Estimated by a model fitted to DFT

According to ML-predicted HSE06 hybrid DFT, the Pt<sub>C</sub>–Cr<sub>i</sub> center in 4H-SiC (remark: shallow levels aren't counted) has a transition level above valence band (0/-1) of 2.64 eV.